Output of a DFT surrogate for materials that may not exist (not first-principles results)

Calculations on HgNiCd2F8 (space group Cmmm) with ML-HSE yield a predicted least direct gap of 3.8 eV.
Calculations on interstitial P in Ac2CaSe4 (space group No. 10) with ML-r²SCAN+rVV10, against HSE06's band edges yield a defect's deepest level, from the nearer band edge of 1.0 eV.